However they are worded, all statements below give machine-learned estimates of the named method's results, not calculations or measurements. Some random noise has been added.

When one Ti atom in an interstitial position held at the dopant-decorated vacancy SnV in Ge (Fd-3m) (remark: all defects neutral) is treated with ML-estimated HSE06, the interstitial trapping energy is 2.4 eV.
What does ML-estimated r2SCAN give for the bulk-to-interface transfer energy (dopant energy at the best interface site minus that in the semiconductor) of an interstitial Zr atom at the interface that Ge(111) forms with Gd5Si3 (relaxed from COD 1533596) (remark: an idealized interface)? -4.4 eV.
The ML-estimated HSE06 functional places the incremental interstitial binding energy for germanium containing interstitial Co attached to a vacancy whose nearest neighbours include four Al (remark: all defects neutral) at 1.96 eV.
Here the pair binding energy (neutral charge states, negative if unbound) for an extra Zn atom between lattice sites next to Na at an interstitial site in wurtzite BeO is given by ML-estimated HSE06 as 0.7 eV.
Turning to the SnSb2V cluster in silicon, the ML-estimated HSE06 total binding energy (energy released on assembling the neutral cluster from isolated neutral defects) amounts to about 4.2 eV.
Checked the ML-estimated HSE06 trapping energy (energy released when the neutral cluster binds one more neutral interstitial) for the SiV complex in germanium after capturing an extra Ni atom between lattice sites and got about 3.7 eV.
Checked the ML-estimated HSE06 neutral-interstitial binding energy for an extra Au atom between lattice sites added to the vacancy-dopant cluster Be3V in silicon and got 4.3 eV.
The value we adopt for the ML-estimated r2SCAN relaxed separation work (lower of the values for leaving the impurity on the film or on the substrate) of Os(0001) on Al2O3(0001) (corundum structure) with N at a coverage of 0.38 ML between them (remark: not checked against measurements) is 0.7 J/m2.
Density functional theory with ML-estimated HSE06 puts the binding energy (energy released when two neutral defects form a neutral pair) for the H_Si substitutional defect next to the Au interstitial in SiGe at 3.1 eV.
In this work, the full dissociation energy (cost of separating the cluster into a vacancy and individual dopants, all neutral) for a monovacancy with three Sb and one S substituted in its first shell in silicon at the ML-estimated HSE06 level is 7.4 eV.
Checked the ML-estimated r2SCAN work of separation for Ni(001) on Y2SiO5(-111) (X2 oxyorthosilicate structure) with a sheet density of 7.9e14 B atoms per cm² trapped beneath the film (remark: not checked against measurements) and got 1.4 J/m2.
Applied to a single Ag interstitial paired with Te occupying one O site at nearest-neighbour distance in cuprite Cu2O (remark: all defects neutral), ML-estimated HSE06 gives the pair binding energy as about 1.0 eV.
For reference, the ML-estimated r2SCAN work of separation (relaxed, with the impurity staying on whichever surface gives the lower energy) for a layer of Pd(111) on a substrate of PtCoO2(11-20) (delafossite structure) with Si impurities at 4.3e14 cm⁻² sandwiched between them (remark: not checked against measurements) is 2.5 J/m².
Our ML-estimated r2SCAN+rVV10 estimate of the separation energy per unit area (after relaxation, impurity kept on the side that minimizes the energy) for the interface between Au(111) and zinc blende-type SiC(110) containing an amount of N equivalent to 0.92 ML (remark: this method failed its lab check) is 0.6 J/m2.
The ML-estimated HSE06 value of the binding energy (neutral pair relative to its separate neutral parts, positive if bound) for Pd occupying one Sc site next to Cu at an interstitial site in Sc2O3 is 2.09 eV.
Estimated segregation energy (best interface site versus semiconductor bulk, negative values favour pile-up) for an interface between NiSi2 (fluorite type) and Ge(001) containing the Cr_i defect (remark: an idealized interface) (ML-estimated r2SCAN): -3.5 eV.
If ML-estimated HSE06 is used for an extra Mn atom between lattice sites immediately neighbouring the Al_Cd substitutional defect in zinc-blende CdTe, the resulting defect-pair binding energy (all species neutral, positive for attraction) is about 0.37 eV.
